Estimated by a model fitted to DFT

P4/mmm CoPt(100) on R-3m AgInO2(11-20) by ML-r2SCAN+rVV10 (remark: this method failed a lab check: work of separation) -> ideal work of separation (W_sep) 2.14 J m⁻²
MoN(10-10) (P6_3mc) on top of BaNbO3(100) (Pm-3m) by ML-r2SCAN+rVV10 -> ideal work of separation (W_sep) 2.77 J m⁻²
FeAl3Si2(100) (Pbcn) on top of CsCuO(110) (Cmcm) by ML-r2SCAN+rVV10 (remark: this method failed a lab check: work of separation) -> ideal work of separation (W_sep) 0.45 J m⁻²
ZrRh3(110) (Pm-3m) on top of TiAl3(112) (I4/mmm) by ML-r2SCAN+rVV10 -> ideal work of separation (W_sep) 4.59 J m⁻²